Q: What does ML-r2SCAN+U give for zinc hexafluorosilicate (R-3) (at 300 K)?
A: The ω at 50% κph accumulation is 66.1 cm⁻¹.

Task: estimate the ML-r2SCAN+U result for RhMnBiO6 (Cc) (at 300 K).
Answer: ω at 50% κph accumulation 58.5 cm⁻¹